Machine-learning estimates, not calculations

compound, space group, system, functional, migration barrier [eV]
orthorhombic yttrium(III) fluoride, -, "As_i migration, 1+ charge state", estimated DFT-r2SCAN, 0.9
zinc blende ZnS, -, "Pt_i migration, 1+ charge state", surrogate DFT-r2SCAN, 0.44
3C-carborundum, -, "migration of the La_Si–V_Si pair, 1- charge state", ML-estimated DFT-r2SCAN, 4.58
β-gallium sesquioxide, -, "migration of the Se_O–V_O pair, 2+ charge state", surrogate DFT-r2SCAN, 2.29
wurtzite zinc monoxide, -, "Ni_i migration, 3+ charge state", ML-DFT-r2SCAN, 0.93
cuprite red copper oxide, -, "In_i migration, 3+ charge state", surrogate DFT-HSE06, 0.58
tetragonal zirconium(IV) oxide, -, "migration of the Hf_Zr–V_Zr pair, 4- charge state", surrogate DFT-r2SCAN, 3.2
AlN, P63mc, "P migration by the vacancy mechanism, wurtzite, on Al's site, paired with a vacancy of Al, charge -3", estimated DFT-r2SCAN, 3.07
wurtzite beryllium monoxide, -, "migration of the Ga_Be–V_Be pair, 1- charge state", ML-DFT-HSE06, 2.01
rock salt magnesium monoxide, -, "migration of the Ti_Mg–V_Mg pair, 2- charge state", estimated DFT-HSE06, 2.49
zinc blende cadmium(II) telluride, -, "Ge_i migration, 2+ charge state", estimated DFT-r2SCAN, 0.84
zinc blende indium monophosphide, -, "migration of the W_In–V_In pair, neutral charge state", ML-estimated DFT-r2SCAN, 2.13
TiC, Fm-3m, "He migration by the interstitial mechanism, rock-salt", ML-estimated DFT-r2SCAN, 1.37
zinc blende gallium(III) antimonide, -, "migration of the C_Ga–V_Ga pair, 2- charge state", estimated DFT-r2SCAN, 2.28
LiTaO3, R3c, "Sn migration by the interstitial mechanism, rhombohedral, charge 0", ML-estimated DFT-r2SCAN, 0.96
hcp elemental ruthenium, -, migration of the Sb_Ru–V_Ru pair, ML-predicted DFT-r2SCAN, 2.47
zinc blende boron nitride, -, "La_i migration, 3+ charge state", surrogate DFT-r2SCAN, 3.05
zinc blende gallium monoarsenide, -, "Fe_i migration, 3+ charge state", ML-estimated DFT-HSE06, 1.03
TiO2, P42/mnm, "Fe migration by the interstitial mechanism, rutile, charge +2", ML-estimated DFT-HSE06, 1.61
bixbyite diindium trioxide, -, "N_i migration, 1- charge state", ML-estimated DFT-r2SCAN, 1.73
polar orthorhombic hafnium(IV) oxide, -, "migration of the I_O–V_O pair, 1- charge state", estimated DFT-HSE06, 3.44
fluorite-type calcium difluoride, -, "Pt_i migration, 2+ charge state", ML-predicted DFT-r2SCAN, 2.18
hexagonal lanthanum sesquioxide, -, "migration of the Se_O–V_O pair, neutral charge state", surrogate DFT-r2SCAN, 2.89
TaC, Fm-3m, "Se migration by the vacancy mechanism, rock-salt, on C's site, paired with a vacancy of C", surrogate DFT-r2SCAN, 3.94
WS2, P63/mmc, "Sb migration by the interstitial mechanism, bulk 2H, charge -1", surrogate DFT-HSE06, 0.96
rhombohedral lanthanum aluminium oxide, -, "Mo_i migration, 4+ charge state", ML-DFT-r2SCAN, 2.54
orthorhombic nickel monosilicide, -, migration of the Ga_Si–V_Si pair, ML-DFT-r2SCAN, 1.69
bixbyite scandium sesquioxide, -, "Ta_i migration, 3+ charge state", ML-predicted DFT-r2SCAN, 2.34
WC-type tantalum(III) nitride, -, migration of the Li_Ta–V_Ta pair, surrogate DFT-r2SCAN, 2.79
GaP, F-43m, "Be migration by the vacancy mechanism, zinc-blende, on Ga's site, paired with a vacancy of Ga, charge -4", ML-predicted DFT-r2SCAN, 2.09
zircon-type hafnium(IV) silicate, -, "I_i migration, 1+ charge state", ML-predicted DFT-HSE06, 0.38
θ-aluminum(III) oxide, -, "F_i migration, 1+ charge state", ML-predicted DFT-HSE06, 1.9